About these data: all values are estimated by a machine-learned model of the named method and are neither calculated nor measured. Some random noise has been added.

For NiAl(110)/rhenium diboride-type ReB2(11-20) with Mg at 0.50 monolayer coverage between film and substrate (remark: not checked against measurements), surrogate r2SCAN gives the relaxed separation work (lower of the values for leaving the impurity on the film or on the substrate) as 1.7 J/m2.
When TaN(001) (rock salt structure) coated with Ni(111), with B at 0.61 monolayer coverage at the boundary (remark: this method has passed no lab check, and failed one on pairs that react) is treated with surrogate r2SCAN+rVV10, the separation energy per unit area (after relaxation, impurity kept on the side that minimizes the energy) is 3.07 J/m².
The relaxed adhesion energy (work per area to split the interface, minimized over which surface keeps the impurity) obtained with surrogate r2SCAN+rVV10 for HfO2(210) (polar orthorhombic hafnia structure) coated with Nb(110), with O at a coverage of 0.93 ML at the boundary (remark: this method failed a lab check: a work of adhesion's change between two substrates) is 1.2 J/m².
Question: For TiN(001) deposited over O at 0.19 monolayer coverage on Hf-ended orthorhombic perovskite-type SrHfO3(101) (remark: not checked against measurements), what is the relaxed film-substrate work of separation in surrogate r2SCAN? Answer: 0.9 J/m².
As for a film of Cr(110) on NbO(110) (niobium monoxide structure) with S at a dose of 8.0e14 cm^-2 at the interface (remark: this method has passed no lab check, and failed one on pairs that react), the relaxed work of adhesion with surrogate r2SCAN+rVV10 comes out at about 1.9 J/m².
Note on Co(0001) bonded to Pt-ended delafossite-type PtCoO2(0001) with O at 6.3 atoms per nm² in between (remark: this method has passed no lab check, and failed one on pairs that react): relaxed separation work with surrogate r2SCAN+rVV10 is about 3.3 J/m².
Surrogate r2SCAN | the Mo(110)/Ti-ended aluminium diboride-type TiB2(0001) interface after the addition of F impurities at 3.2e14 cm⁻² (remark: not checked against measurements) | relaxed interfacial work of separation | 3.4 J/m2
The surrogate r2SCAN relaxed work of separation (impurity left on the energetically preferred surface) for Fe(110) deposited over S at a dose of 4.8e14 cm^-2 on Al-ended LiAlO2(101) (γ-LiAlO2 structure) (remark: not checked against measurements) is 0.4 J/m2.
Surrogate r2SCAN | the La(001)/Hf-ended orthorhombic perovskite-type SrHfO3(101) boundary decorated with 0.56 ML of B (remark: not checked against measurements) | relaxed separation work (lower of the values for leaving the impurity on the film or on the substrate) | 1.35 J/m²
The entry for Mg(0001)/baddeleyite-type HfO2(-111) with 0.80 ML of H between film and substrate (remark: this method failed a lab check: a work of adhesion's change between two substrates) records the surrogate r2SCAN+rVV10 separation energy per unit area (after relaxation, impurity kept on the side that minimizes the energy) as 1.5 J/m².
Surrogate r2SCAN+rVV10 | the Ru(0001)/BaO-ended cubic perovskite-type BaZrO3(001) stack with 9.5 atoms of N per square nanometre between the layers (remark: this method failed a lab check: a work of adhesion's change between two substrates) | interfacial work of separation | about 1.0 J/m2
Next is a layer of Tl(0001) on a substrate of TaSi2(10-11) (C40 structure) with 8.1 atoms of Cl per square nanometre sandwiched between them (remark: not checked against measurements), where surrogate r2SCAN puts the work of separation at 0.4 J/m².
For the relaxed work of adhesion of a layer of W(110) on a substrate of rock salt-type TiC(001) with an amount of Cl equivalent to 2/3 ML sandwiched between them (remark: this method has passed no lab check, and failed one on pairs that react), surrogate r2SCAN+rVV10 yields about 0.63 J/m².
Based on surrogate r2SCAN, the separation energy per unit area (after relaxation, impurity kept on the side that minimizes the energy) for K(110) in contact with rock salt-type TaN(110) across an interface containing 9.8e14 F atoms per square centimetre (remark: not checked against measurements) is estimated at about 1.2 J/m².
